an ML model of a dielectric-dependent hybrid + spin-orbit coupling predicts that the β-Al0.25In0.25Ga1.5O3/β-(AlxGa1−x)2O3 (x = 0.75) heterojunction on a (001) β-Al0.75Ga1.25O3 substrate (remark: this method failed a lab check) has an E_v(first layer) - E_v(second layer) of 0.36 eV.

an ML model of a dielectric-dependent hybrid + spin-orbit coupling gives the β-AlxIn1−xGaO3 (x = 0.75)/β-Al1.25In0.5Ga0.25O3 heterojunction on a (001) β-Al1.25Ga0.75O3 substrate (remark: this method failed a lab check) an E_v(first layer) - E_v(second layer) of 0.02 eV.

an ML model of a dielectric-dependent hybrid + spin-orbit coupling gives the SrxPb1−xSnO3 (x = 0.5)/BaSnxTi1−xO3 (x = 0.25) heterojunction on a (001) KTaO3 substrate (remark: this method failed a lab check) an E_v(first layer) - E_v(second layer) of 0.57 eV.

an ML model of a dielectric-dependent hybrid + spin-orbit coupling gives the AgNbO3/BaxSr1−xZrO3 (x = 0.5) heterojunction on a (001) KTa0.25Nb0.75O3 substrate (remark: this method failed a lab check) an E_v(first layer) - E_v(second layer) of 1.13 eV.

an ML model of a dielectric-dependent hybrid + spin-orbit coupling predicts that the Ca0.5Pb0.5Zr0.5Hf0.5O3/SrHfO3 heterojunction on a (001) LaAlO3 substrate (remark: this method failed a lab check) has an E_v(first layer) - E_v(second layer) of 1.60 eV.

an ML model of a dielectric-dependent hybrid + spin-orbit coupling gives β-Al1.5In0.5O3/β-Al1.5Ga0.5O3 on β-Ga2O3(001) (remark: this method failed a lab check) an E_v(first layer) - E_v(second layer) of 0.03 eV.

an ML model of a dielectric-dependent hybrid + spin-orbit coupling predicts that the β-Al1.25In0.25Ga0.5O3/β-Al0.75In0.5Ga0.75O3 heterojunction on a (−201) β-Al0.75In0.5Ga0.75O3 substrate (remark: this method failed a lab check) has an E_v(first layer) - E_v(second layer) of -0.35 eV.

an ML model of a dielectric-dependent hybrid + spin-orbit coupling predicts that the β-(AlxGa1−x)2O3 (x = 0.25)/β-(AlxGa1−x)2O3 (x = 0.625) heterojunction on a (010) β-In0.25Ga1.75O3 substrate (remark: this method failed a lab check) has an E_v(first layer) - E_v(second layer) of 0.15 eV.